Machine-learning estimates, not calculations

Within estimated r2SCAN+rVV10, P21/m MoTe2(001) on Cmcm Pd3S(001) is found to have a work of interfacial separation of 1.36 J m⁻².

Within estimated r2SCAN+rVV10, a Ta(100) (Im-3m)/LaInO3(100) (Pnma) junction (remark: this method failed a lab check: work of separation) is found to have a work of interfacial separation of 3.25 J m⁻².

a MoP2(111) (Cmc21)/Ca(111) (Fm-3m) junction was studied in estimated r2SCAN+rVV10, where its work of interfacial separation equals 2.29 J m⁻².

Within estimated r2SCAN+rVV10, Zn(0001) on V-ended V3Si(001) (A15 structure) (remark: this method has passed no lab check, and failed one on pairs that react) is found to have a work of separation (WoS) of 2.97 J m⁻².

Within estimated r2SCAN+rVV10, a Nb5N6(10-10) (P63/mcm)/MgS(100) (Fm-3m) junction (remark: this method failed a lab check: work of separation) is found to have a work of interfacial separation of 1.65 J m⁻².

Within estimated r2SCAN+rVV10, Cmcm TaB(111) on I41/amd Sn(101) is found to have a work of interfacial separation of 2.37 J m⁻².

Within estimated r2SCAN+rVV10, a TaGe2(10-10) (P6222)/LuPd(100) (Pm-3m) junction is found to have a work of interfacial separation of 3.48 J m⁻².

a SmRh(110) (Pm-3m)/FeAl6(001) (Cmcm) junction was studied in estimated r2SCAN+rVV10, where its work of interfacial separation equals 3.02 J m⁻².

Within estimated r2SCAN+rVV10, Fm-3m ZrN(100) on P212121 BaSiO3(001) (remark: this method failed a lab check: work of separation) is found to have a work of interfacial separation of 0.93 J m⁻².

an Ag(111) (Fm-3m)/Sc5Ge3(10-10) (P63/mcm) junction was studied in estimated r2SCAN+rVV10, where its work of interfacial separation equals 2.29 J m⁻².

a BiTi8O7(010) (Cmmm)/Y3TaO7(100) (C2221) junction was studied in estimated r2SCAN+rVV10 (remark: this method failed a lab check: work of separation), where its work of interfacial separation equals 1.15 J m⁻².

Within estimated r2SCAN+rVV10, a ZrN(100) (Fm-3m)/BaS(100) (Fm-3m) junction (remark: this method failed a lab check: work of separation) is found to have a work of interfacial separation of 0.8 J m⁻².

Fm-3m ThSe(100) on P6/mmm YSi2(10-10) was studied in estimated r2SCAN+rVV10, where its work of interfacial separation equals 1.42 J m⁻².

Sn-terminated CaSnO3(010) with a CoAl(110) overlayer was studied in estimated r2SCAN+rVV10 (remark: this method failed a lab check: a work of adhesion's change between two substrates), where its work of separation (WoS) equals 2.14 J m⁻².

R-3 Pd20Te7(11-20) on P-3m1 Nd2O3(0001) was studied in estimated r2SCAN+rVV10 (remark: this method failed a lab check: work of separation), where its work of interfacial separation equals 1.06 J m⁻².

Within estimated r2SCAN+rVV10, a Mg2SiO4(101) (Pnma)/CdGeAs2(100) (I-42d) junction is found to have a work of interfacial separation of 1.39 J m⁻².

Within estimated r2SCAN+rVV10, P6/mmm YCu5(10-10) on P4/mmm BaNb7O9(001) is found to have a work of interfacial separation of 1.97 J m⁻².

a Cu3Sn(001) (Pmmn)/Fe2B(101) (I4/mcm) junction was studied in estimated r2SCAN+rVV10, where its work of interfacial separation equals 2.61 J m⁻².

Within estimated r2SCAN+rVV10, a KPrS2(10-14) (R-3m)/ZnSnSb2(110) (I-42d) junction is found to have a work of interfacial separation of 0.47 J m⁻².

Within estimated r2SCAN+rVV10, SrVO3(110) with a NiAl(110) overlayer (remark: this method has passed no lab check, and failed one on pairs that react) is found to have a work of separation (WoS) of 1.05 J m⁻².

P63/mcm Ti5Si3(10-10) on P63/mmc V2AlC(0001) was studied in estimated r2SCAN+rVV10, where its work of interfacial separation equals 5.01 J m⁻².

P63/mmc Lu(0001) on Pca21 HfO2(100) was studied in estimated r2SCAN+rVV10 (remark: this method failed a lab check: work of separation), where its work of interfacial separation equals 2.34 J m⁻².

a NbSb2(20-1) (C2/m)/Yb(100) (Fm-3m) junction was studied in estimated r2SCAN+rVV10, where its work of interfacial separation equals 2.23 J m⁻².

Within estimated r2SCAN+rVV10, TiSi(001) with a Mo(110) overlayer (remark: this method has passed no lab check, and failed one on pairs that react) is found to have a work of separation (WoS) of 3.87 J m⁻².

Within estimated r2SCAN+rVV10, a BaPd(010) (Cmcm)/MnF2(100) (P42/mnm) junction (remark: this method failed a lab check: work of separation) is found to have a work of interfacial separation of 1.23 J m⁻².

Within estimated r2SCAN+rVV10, Pm-3n W(111) on Pm-3m Ti3InN(111) is found to have a work of interfacial separation of 4.64 J m⁻².

an YGe3(010) (Cmcm)/CuInSe2(101) (I-42d) junction was studied in estimated r2SCAN+rVV10 (remark: this method failed a lab check: work of separation), where its work of interfacial separation equals 1.82 J m⁻².

a LaSn3(111) (Pm-3m)/BaMg2As2(0001) (P-3m1) junction was studied in estimated r2SCAN+rVV10 (remark: this method failed a lab check: work of separation), where its work of interfacial separation equals 0.81 J m⁻².

Fm-3m Ni(111) on P42/mnm IrO2(100) was studied in estimated r2SCAN+rVV10, where its work of interfacial separation equals 2.88 J m⁻².

Within estimated r2SCAN+rVV10, P63/mmc AuSn(0001) on P-3m1 Sm2O2S(0001) (remark: this method failed a lab check: work of separation) is found to have a work of interfacial separation of 0.78 J m⁻².

a Ni(100) (Fm-3m)/ZrOS(110) (P213) junction was studied in estimated r2SCAN+rVV10 (remark: this method failed a lab check: work of separation), where its work of interfacial separation equals 2.25 J m⁻².

Within estimated r2SCAN+rVV10, a Zr2Ni(110) (I4/mcm)/V5Si3(101) (I4/mcm) junction is found to have a work of interfacial separation of 4.21 J m⁻².